{"formula": "Ba₂SrWO₆", "sg": "R3m", "xc": "ML-G0W0 with spin-orbit coupling", "estimated band gap Eg [eV]": 5.0}
{"formula": "C12H8CdI2N2", "sg": "C2/c", "xc": "ML-HSE06", "estimated band gap Eg [eV]": 2.9}
{"formula": "K₂SbAuF₈", "sg": "P1̄", "xc": "ML-HSE06", "estimated band gap Eg [eV]": 3.4}
{"formula": "GdPu₆TaO₁₆", "sg": "P1", "xc": "ML-HSE06", "estimated band gap Eg [eV]": 2.5}
{"formula": "ScZrSi", "sg": "P6̄2m", "xc": "ML-HSE06", "estimated band gap Eg [eV]": 0.0}
{"formula": "Tl₃B₃S₁₀", "sg": "P1̄", "xc": "ML-HSE06", "estimated band gap Eg [eV]": 2.8}
{"formula": "MnTlGaTe₄", "sg": "P1", "xc": "ML-HSE06", "estimated band gap Eg [eV]": 0.9}
{"formula": "MgGa₂Te₂Se₂", "sg": "I4̄3m", "xc": "ML-HSE06", "estimated band gap Eg [eV]": 2.3}